# Predictions of a model fitted to DFT (not first-principles results)

ML-r2SCAN meta-GGA run on a-(La2O3)0.439(SiO2)0.561 (remark: a learned potential made the glass) finished: predicted gap with tail states = 4.41 eV
ML-r2SCAN meta-GGA run on a-(SiO2)0.856(TiO2)0.113(Al2O3)0.031 (remark: a learned potential made the glass) finished: predicted gap with tail states = 3.62 eV
ML-HSE06 hybrid DFT run on amorphous Ga18Se82 (remark: a learned potential made the glass) finished: predicted gap without tail states = 1.84 eV
ML-r2SCAN meta-GGA run on a-(La2O3)0.432(Al2O3)0.168(TiO2)0.208(SiO2)0.192 (remark: a learned potential made the glass) finished: predicted gap with tail states = 3.82 eV